# Approximate values from a learned model for real and hypothetical materials

ML-r²SCAN run on (20-21) NaGa2I6 surface [No. 162] finished: IP = 6.11 eV
ML-r2SCAN+U run on (0001) Pa2Ta4Zn3O18 surface [No. 147] finished: IP = 7.49 eV